Estimates from a network trained on simulations for known or invented materials (not simulated directly).

ML-r2SCAN and HSE06 predicts that TiZrSr2O6 (Fm-3m) has a high-frequency dielectric constant of 4.48.

ML-HSE predicts that CdHf(PO4)2 (C2/m) has a high-frequency dielectric constant of 2.90.